Estimates, from a fitted model

# ML-estimated static permittivity; ML-estimated volume per atom [Å^3]
LaSr2TaO6: 29.4 14.90
Li3NbMg2S6 (C2/m, no. 12): 22.5 17.33
Sr5Nb2Sb2O15: 24.8 13.43
LiOC: 5.5 10.17
Zn0.82Sr0.18MnO3 (Pnma, no. 62): 26.6 9.85
CaNbPO2: 30.7 14.96
RbTl6Pb2Br11: 28.2 33.8
Sr2LaSbO6: 17.8 14.91
SrGd2Ta2O9: 28.0 13.54
Rb2Sb3S8: 18.5 27.7
CaCuO3: 18.0 11.30
Sr2MgWS6: 16.4 22.2
KCl0.96Br0.04: 4.75 31.4
Sr3Te2Se (P-3m1): 9.7 34.5
PbSn0.59C0.41O3: 48.2 13.98
VClHgO4: 11.5 16.25
Hf3LaO15Ta3: 35.6 12.59
Ca2CeTa2N6 (I4/mmm, no. 139): 46.6 13.99
NaP0.87Sb0.13O3: 7.0 12.78
Pr2MnCoO6 (P21/c, no. 14): 18.0 11.63
Cs3Mo2ClO7: 6.9 22.6
PbTi0.9Hf0.1O3: 118 12.98
Ca2NiGe2O7: 13.1 13.20
Ca3Zr2O7: 25.4 13.18
Ga0.7Sc0.3N: 12.9 12.05
Pb0.7Cd0.3F2: 23.3 15.64
GdCo2S4 (R-3m, no. 166): 17.5 17.82
Ce0.26Yb0.74O1.925: 18.3 12.81
NdTiNbO6: 34.7 12.72
F3.4H0.6Ti (Pnma, no. 62): 7.1 12.23
B2HoIO4: 7.7 15.18
CsAlTi2O6: 20.8 13.77